Neural-network predictions for materials that may not exist (not first-principles results)

We ran ML-r²SCAN on the orthorhombic Th₃Co₄Ni₉B₂(100) surface in Pbcm, #57 and found that its work function is 3.82 eV.
We ran ML-GGA-PBEsol on the tetragonal Ba₂Al₇Si(110) surface in P4̄m2, #115 and found that its work function is 3.47 eV.
We ran ML-GGA-PBEsol on the (10-10) surface of Y3GeP2 in P63/mmc and found that its work function is 3.50 eV.
We ran ML-r²SCAN on the (103) surface of Y2MnPt9 in P4/mmm and found that its work function is 4.40 eV.
When the monoclinic BaBiAs(010) surface in C2/m, #12 is calculated with ML-r²SCAN, the work function is 3.18 eV.
We ran ML-r²SCAN on the tetragonal Hf₂PdAl(001) surface in P4/nmm, #129 and found that its work function is 4.20 eV.
When the rhombohedral BaSrNiZn(101̄1) surface in R3m, #160 is calculated with ML-r²SCAN+rVV10, the work function is 2.51 eV.
When the monoclinic La₆Ni₃Ag(001) surface in P2₁/m, #11 is calculated with ML-r²SCAN, the work function is 2.75 eV.
We ran ML-r²SCAN+rVV10 on the monoclinic La₁₀C₂O₃F₅(102) surface in C2/m, #12 and found that its work function is 2.37 eV.
We ran ML-r²SCAN on the monoclinic Sr₃RhAu(212̄) surface in P2₁/c, #14 and found that its work function is 2.58 eV.
We ran ML-r²SCAN on the hexagonal Li₁₀Ag₂₀H₂₁Rh₆(101̄0) surface in P6₃/m, #176 and found that its work function is 3.81 eV.
When the orthorhombic SrPtGa₂(021) surface in Cmcm, #63 is calculated with ML-r²SCAN, the work function is 3.15 eV.